Predictions of a model fitted to DFT for known or invented materials (not calculations):

Formula & Functional & Remark & n-type Schottky barrier [eV] \\
\hline
Fm-3m Ag(111) on P21/m V2O5(001) & ML-r²SCAN+rVV10 with HSE06 band edges & this method failed a lab check & 0.36 \\
P6$_{3}$/mmc Ti$_{2}$AlC (0001) deposited on F-43m CdTe (110) & ML-r²SCAN+rVV10 with HSE06 band edges & this method failed a lab check & -0.12 \\
P4$_{2}$/mnm IrO$_{2}$ (100) deposited on Fm-3m Mg$_{2}$Ge (111) & ML-r²SCAN+rVV10 with HSE06 band edges & this method failed a lab check & 0.30 \\
I4/mmm Y$_{2}$BiO$_{2}$ (103) deposited on Pa-3 MgSe$_{2}$ (100) & ML-r²SCAN+rVV10 with HSE06 band edges & this method failed a lab check & 1.36 \\
P6/mmm VB$_{2}$ (10-11) deposited on P4/nmm PrOBr (001) & ML-r²SCAN+rVV10 with HSE06 band edges & this method failed a lab check; 4f levels left out & 1.78 \\
Fd-3m ZrMo2(100) on Fm-3m BaTe(100) & ML-r²SCAN+rVV10 with HSE06 band edges & this method failed a lab check & 0.25 \\
R-3m Bi (0001) deposited on Pbca ZnSb (001) & ML-r²SCAN+rVV10 with HSE06 band edges & this method failed a lab check & 0.44 \\
P4/mmm FePt (100) deposited on Pnma YAlO$_{3}$ (001) & ML-r²SCAN+rVV10 with HSE06 band edges & this method failed a lab check & 3.60 \\
Fd-3m HfMo2(110) on Pmc21 AlInN2(100) [wurtzite (11-20)] & ML-r²SCAN+rVV10 with HSE06 band edges & this method failed a lab check & 0.34 \\
Cmce Ga(111) on P213 RuGe(100) & ML-r²SCAN+rVV10 with HSE06 band edges & this method failed a lab check & 0.32 \\
Fm-3m YB12(100) on I4/mmm Ba2ZnN2(001) & ML-r²SCAN+rVV10 with HSE06 band edges & this method failed a lab check & 0.21 \\
I41md NbAs(001) on Pnma Ca2GeO4(101) & ML-r²SCAN+rVV10 with HSE06 band edges & this method failed a lab check & 0.51 \\